Estimated by a model fitted to DFT

[ML-estimated r2SCAN+rVV10] orthorhombic TiGe2 (001)/hexagonal Pt2B (0001) junction: work per unit area to separate the interface into two free surfaces = 3.65 J/m^2
[ML-estimated r2SCAN+rVV10] orthorhombic SrNbO3 (010)/tetragonal Cu2CdSnS4 (001) junction (remark: this method failed a lab check: work of separation): work per unit area to separate the interface into two free surfaces = 1.76 J/m^2
[ML-estimated r2SCAN+rVV10] cubic V3Sb (110)/monoclinic TiS3 (001) junction (remark: this method failed a lab check: work of separation): work per unit area to separate the interface into two free surfaces = 4.86 J/m^2
[ML-estimated r2SCAN+rVV10] monoclinic SrAl4O7 (110)/orthorhombic BaZnF4 (110) junction: work per unit area to separate the interface into two free surfaces = 1.44 J/m^2
[ML-estimated r2SCAN+rVV10] cubic Sc3InN (100)/orthorhombic V3B4 (001) junction: work per unit area to separate the interface into two free surfaces = 2.78 J/m^2
[ML-estimated r2SCAN+rVV10] cubic ScSe (100)/cubic HfIr3 (110) junction: work per unit area to separate the interface into two free surfaces = 3.62 J/m^2
[ML-estimated r2SCAN+rVV10] tetragonal CuGaS2 (101)/cubic TlBr (110) junction: work per unit area to separate the interface into two free surfaces = 0.52 J/m^2
[ML-estimated r2SCAN+rVV10] orthorhombic Cr3C2 (001)/tetragonal MnPt (001) junction: work per unit area to separate the interface into two free surfaces = 4.8 J/m^2
[ML-estimated r2SCAN+rVV10] rhombohedral NaHoS2 (10-14)/tetragonal CuInSe2 (110) junction: work per unit area to separate the interface into two free surfaces = 0.56 J/m^2
[ML-estimated r2SCAN+rVV10] P6/mmm LaCu2(0001) on P-3m1 CaMg2As2(0001) (remark: this method failed a lab check: work of separation): work per unit area to separate the interface into two free surfaces = 1.65 J/m^2
[ML-estimated r2SCAN+rVV10] Cmmm Nb5B6(010) on P-31m Ta2N(10-10): work per unit area to separate the interface into two free surfaces = 4.29 J/m^2
[ML-estimated r2SCAN+rVV10] cubic Cu (100)/TaN (11-20) (P-62m) junction: work per unit area to separate the interface into two free surfaces = 2.3 J/m^2
[ML-estimated r2SCAN+rVV10] Li(110) on SrO(110) (rock salt structure) (remark: this method failed a lab check: a work of adhesion's change between two substrates): reversible work per unit area to separate the interface into two free surfaces = 1.45 J/m^2
[ML-estimated r2SCAN+rVV10] tetragonal In (110)/trigonal Sc2C (01-11) junction: work per unit area to separate the interface into two free surfaces = 1.88 J/m^2
[ML-estimated r2SCAN+rVV10] tetragonal ZrSiSe (001)/tetragonal Hf2Si (101) junction: work per unit area to separate the interface into two free surfaces = 1.52 J/m^2
[ML-estimated r2SCAN+rVV10] tetragonal Zr3GeO8 (001)/monoclinic LiTa3O8 (110) junction: work per unit area to separate the interface into two free surfaces = 1.02 J/m^2